ML estimates for possibly hypothetical materials (not calculations):

According to ML-r2SCAN+U, Ni₂GeN₄O₁₄ [C2/c] has a predicted band gap E_g of 3.4 eV. According to ML-r2SCAN, a-B₅₂N₄₈ (mass density 3.486 g cm⁻³) (remark: a learned potential made the glass) has a zero-frequency dielectric constant of 9. At the ML-HSE06 level, ScMg₂SbO₆ [P1] shows a high-frequency relative permittivity of 3.5. According to ML-r2SCAN+rVV10, a P6₃/mmc Ho (0001)/Cmcm ZrSi₂ (010) stack (remark: this method failed a lab check) has a work of separation W_sep of 4.2 J/m2. According to ML-r2SCAN, the (100) face of cadmium selenide [Fm-3m] has a γ_surf of 0.3 J/m2. At the ML-HSE06 + spin-orbit coupling level, HgMgS (18.75% Hg)/InGaAs (18.75% In) (substrate: Ge(110)) (remark: this method failed a lab check) shows a valence-band edge of Hg₀.₁₈₇₅Mg₀.₈₁₂₅S above that of In₀.₁₈₇₅Ga₀.₈₁₂₅As of -2.0 eV. At the ML-r2SCAN+rVV10 level, the (100) surface of Ba2In2O5 [Ima2] shows an IP of 5.2 eV. According to ML-r2SCAN, Ru3CuAl4 [Pmmm] has a predicted band gap E_g of 0.0 eV. At the ML-r2SCAN level, Ca₃₈Zr₃₈Nb₂₄ metallic glass (remark: a learned potential made the glass) shows an energy of formation ΔE_f of 0.3 eV atom⁻¹. According to ML-r2SCAN, RhGa₃ [Pm-3n] has an intrinsic resistivity at 300 K of 60 μΩ-cm. According to ML-HSE06, Mn₂GeS₄ [Fd-3m] has a predicted band gap E_g of 0.0 eV. According to ML-r2SCAN, Ge and Au on each other's sites in Ca2Ni9Ge3Au7 [P21/c] (charge: 0) has a formation energy of a close antisite pair of 0.4 eV.